Estimated by a model fitted to DFT

{"formula": "InGaZnO4", "sg": "P2/m", "case": "P on Ga's site next to a vacancy of Zn, an ordered alloy", "xc": "surrogate hybrid DFT (HSE06)", "association energy (Fermi energy at the conduction band edge, > 0 is attractive) [eV]": 1.56}
{"formula": "m-ZrO2", "case": "Cr-W pair (Cr_i–W_Zr)", "xc": "ML-hybrid DFT (HSE06)", "association energy ((W_Zr-Cr_i) (q = -2) formed from W_Zr (q = -1) + Cr_i (q = -1), > 0 is attractive) [eV]": 0.87}
{"formula": "α-quartz GeO2", "sg": "P3121", "case": "Hf on Ge's site next to Li on Ge's site", "xc": "estimated hybrid DFT (HSE06)", "association energy (Fermi energy at the conduction band edge, > 0 is attractive) [eV]": 0.38}
{"formula": "zinc-blende SiGe", "case": "vanadium interstitial adjacent to an O interstitial, ordered alloy phase", "xc": "ML-predicted hybrid DFT (HSE06)", "association energy (neutral defects, > 0 is attractive) [eV]": 0.57}
{"formula": "Sc2O3", "sg": "Ia-3", "case": "S_i migration, bixbyite, charge state 0", "xc": "ML-hybrid DFT (HSE06)", "migration barrier [eV]": 1.51}
{"formula": "diamond cubic Si", "case": "Mn-Bi pair (Mn_i–Bi_Si)", "xc": "ML-predicted hybrid DFT (HSE06)", "association energy ((Bi_Si-Mn_i) (q = +2) formed from Bi_Si (q = +1) + Mn_i (q = +1), > 0 is attractive) [eV]": -0.16}
{"formula": "tungstenite (WS2)", "sg": "P63/mmc", "case": "S-Li pair (S_i–Li_W)", "xc": "ML-predicted hybrid DFT (HSE06)", "remark": "shallow levels aren't counted", "double acceptor level (2-/1-) above E_v [eV]": 1}
{"formula": "CuAu-I ordered InGaAs2", "sg": "P-4m2", "case": "vacancy of Ga next to interstitial Fe, an ordered alloy", "xc": "ML-hybrid DFT (HSE06)", "association energy (Fermi energy at the valence band edge, > 0 is attractive) [eV]": 1.25}
{"formula": "bixbyite In2O3", "sg": "Ia-3", "case": "N on O's site next to interstitial Ni", "xc": "ML-estimated hybrid DFT (HSE06)", "remark": "shallow levels aren't counted", "transition level (5+/6+) above E_v [eV]": 0.4}
{"formula": "zinc-blende InP", "sg": "F-43m", "case": "C on In's site next to W on In's site", "xc": "ML-predicted hybrid DFT (HSE06)", "remark": "shallow levels aren't counted", "double donor level (1+/2+) above E_v [eV]": 0.99}
{"formula": "wurtzite GaN", "sg": "P63mc", "case": "Be on Ga's site next to interstitial Ni", "xc": "surrogate hybrid DFT (HSE06)", "remark": "shallow levels aren't counted", "acceptor level (1-/0) below E_c [eV]": 0.63}
{"formula": "MgO", "sg": "Fm-3m", "case": "Sb migration by the interstitial mechanism, rock-salt, charge +1", "xc": "ML-DFT (r2SCAN)", "migration barrier [eV]": 0.94}
{"formula": "alpha-quartz SiO2", "sg": "P3221", "case": "H-vacancy pair (H_i–V_Si)", "xc": "ML-hybrid DFT (HSE06)", "association energy (neutral defects, > 0 is attractive) [eV]": 4.84}
{"formula": "SiC", "sg": "P63mc", "case": "C-vacancy-assisted migration of C-site Cl, 4H, charge state +1", "xc": "ML-predicted hybrid DFT (HSE06)", "migration barrier [eV]": 4.04}
{"formula": "hexagonal La2O3", "sg": "P-3m1", "case": "Sn-Sb pair (Sn_La–Sb_La)", "xc": "surrogate hybrid DFT (HSE06)", "remark": "shallow levels aren't counted", "transition level (5-/3-) above E_v [eV]": 5}
{"formula": "wurtzite ZnO", "sg": "P63mc", "case": "Si on Zn's site next to interstitial C", "xc": "surrogate hybrid DFT (HSE06)", "remark": "shallow levels aren't counted", "triple donor level (2+/3+) above E_v [eV]": 0.55}
{"formula": "2H-MoS2", "sg": "P63/mmc", "case": "Sn on Mo's site next to a vacancy of S", "xc": "surrogate hybrid DFT (HSE06)", "remark": "shallow levels aren't counted", "acceptor level (1-/0) below E_c [eV]": 1.3}
{"formula": "ZB GaAs", "case": "vacancy-Sc pair (V_As–Sc_Ga)", "xc": "ML-hybrid DFT (HSE06)", "association energy (Fermi energy at the valence band edge, > 0 is attractive) [eV]": 0.37}
{"formula": "wurtzite AlN", "case": "Mn-Li pair (Mn_Al–Li_Al)", "xc": "estimated hybrid DFT (HSE06)", "association energy (neutral defects, > 0 is attractive) [eV]": 1.6}
{"formula": "TiN", "sg": "Fm-3m", "case": "N-vacancy-assisted migration of N-site Ga, rock-salt", "xc": "ML-estimated DFT (r2SCAN)", "migration barrier [eV]": 3.45}
{"formula": "θ-Al2O3", "sg": "C2/m", "case": "La on Al's site next to Zr on Al's site", "xc": "estimated hybrid DFT (HSE06)", "association energy ((La_Al-Zr_Al) (q = +2) formed from La_Al (q = +1) + Zr_Al (q = +1), > 0 is attractive) [eV]": -0.1}
{"formula": "ZnSe", "sg": "F-43m", "case": "C migration by the vacancy mechanism, zinc-blende, on Se's site, paired with a vacancy of Se, charge +2", "xc": "ML-predicted hybrid DFT (HSE06)", "migration barrier [eV]": 1.77}
{"formula": "ceria (CeO2)", "case": "Si-Ga pair (Si_O–Ga_Ce)", "xc": "surrogate hybrid DFT (HSE06)", "association energy (neutral defects, > 0 is attractive) [eV]": 3.66}
{"formula": "o-HfO2", "sg": "Pca21", "case": "W-B pair (W_Hf–B_Hf)", "xc": "ML-predicted hybrid DFT (HSE06)", "remark": "shallow levels aren't counted", "transition level (5-/4-) above E_v [eV]": 5.46}
{"formula": "fluorite CaF2", "case": "N-Si pair (N_i–Si_F)", "xc": "estimated hybrid DFT (HSE06)", "association energy (neutral defects, > 0 is attractive) [eV]": 3.25}
{"formula": "C", "sg": "Fd-3m", "case": "Na-Ga pair (Na_i–Ga_C)", "xc": "ML-hybrid DFT (HSE06)", "remark": "shallow levels aren't counted", "donor level (0/1+) above E_v [eV]": 0.33}
{"formula": "rutile SnO2", "sg": "P42/mnm", "case": "Mn-B pair (Mn_i–B_Sn)", "xc": "ML-hybrid DFT (HSE06)", "association energy ((B_Sn-Mn_i) (q = 0) formed from B_Sn (q = -1) + Mn_i (q = +1), > 0 is attractive) [eV]": 1.96}
{"formula": "ZnTe", "sg": "F-43m", "case": "Fe_i migration, zinc-blende, charge state +3", "xc": "ML-predicted DFT (r2SCAN)", "migration barrier [eV]": 0.81}
{"formula": "cubic Y2O3", "case": "O-Nb pair (O_i–Nb_Y)", "xc": "ML-predicted hybrid DFT (HSE06)", "remark": "shallow levels aren't counted", "acceptor level (1-/0) below E_c [eV]": 1.57}
{"formula": "beta-Ga2O3", "sg": "C2/m", "case": "vacancy of O next to interstitial Cr", "xc": "ML-hybrid DFT (HSE06)", "association energy (Fermi level at the host's own trapped hole's level, > 0 is attractive) [eV]": -1.51}
{"formula": "h-BN", "case": "Cr-As pair (Cr_i–As_B)", "xc": "surrogate hybrid DFT (HSE06)", "remark": "shallow levels aren't counted", "acceptor level (1-/0) above E_v [eV]": 4.26}
{"formula": "rhombohedral AlLaO3", "sg": "R-3c", "case": "Nb-C pair (Nb_Al–C_Al)", "xc": "ML-hybrid DFT (HSE06)", "association energy ((C_Al-Nb_Al) (q = +4) formed from C_Al (q = +2) + Nb_Al (q = +2), > 0 is attractive) [eV]": -0.11}